Estimated by a model fitted to DFT

Crystal & Method & Remark & Result \\
\hline
Pm-3m FeRh(110) on Cmcm BaPd(111) & ML-r2SCAN+rVV10 & - & work per unit area to separate the interface into two free surfaces 2.1 J/m2 \\
cubic TaN (100) on a cubic LaMg3 (110) substrate & ML-r2SCAN+rVV10 & - & work per unit area to separate the interface into two free surfaces 2.08 J/m2 \\
Co (0001)/molybdite-structured MoO3 (100) interface & ML-r2SCAN+rVV10 & this method failed a lab check: a work of adhesion's change between two substrates & reversible work per unit area to separate the interface into two free surfaces 1.35 J/m2 \\
cubic Cu (111) on a SiO2 (001) (I-42d) substrate & ML-r2SCAN+rVV10 & this method failed a lab check: work of separation & work per unit area to separate the interface into two free surfaces 1.43 J/m2 \\
tetragonal Hf2Si (001) on a cubic V (100) substrate & ML-r2SCAN+rVV10 & - & work per unit area to separate the interface into two free surfaces 4.79 J/m2 \\
Fm-3m Rh2P(111) on P6/mmm LaGa2(0001) & ML-r2SCAN+rVV10 & - & work per unit area to separate the interface into two free surfaces 2.68 J/m2 \\
cubic CuAu3 (111) on a cubic Ir (100) substrate & ML-r2SCAN+rVV10 & - & work per unit area to separate the interface into two free surfaces 3.57 J/m2 \\
P63/mcm Zr5Ge3(10-10) on P63/mmc Zn(0001) & ML-r2SCAN+rVV10 & - & work per unit area to separate the interface into two free surfaces 2.84 J/m2 \\
monoclinic MgWO4 (110) on a cubic Na2Te (110) substrate & ML-r2SCAN+rVV10 & - & work per unit area to separate the interface into two free surfaces 0.99 J/m2 \\
hexagonal TaS2 (0001) on a tetragonal Nb5Te4 (110) substrate & ML-r2SCAN+rVV10 & - & work per unit area to separate the interface into two free surfaces 0.6 J/m2 \\
cubic NbFeSb (110) on an orthorhombic Rb2P3 (111) substrate & ML-r2SCAN+rVV10 & - & work per unit area to separate the interface into two free surfaces 1.33 J/m2 \\
tetragonal IrO2 (101) on a tetragonal CuAu (001) substrate & ML-r2SCAN+rVV10 & - & work per unit area to separate the interface into two free surfaces 2.69 J/m2 \\
Im-3m Mo(110) on C2/c Lu2SiO5(20-1) & ML-r2SCAN+rVV10 & this method failed a lab check: work of separation & work per unit area to separate the interface into two free surfaces 1.77 J/m2 \\
cubic TiW (110) [bcc (110)] on a hexagonal YCo5 (0001) substrate & ML-r2SCAN+rVV10 & - & work per unit area to separate the interface into two free surfaces 4.83 J/m2 \\
tetragonal In (110) on a rhombohedral Al4C3 (0001) substrate & ML-r2SCAN+rVV10 & this method failed a lab check: work of separation & work per unit area to separate the interface into two free surfaces 0.61 J/m2 \\
orthorhombic NiB (010) on a cubic GeTe (100) substrate & ML-r2SCAN+rVV10 & this method failed a lab check: work of separation & work per unit area to separate the interface into two free surfaces 1.49 J/m2 \\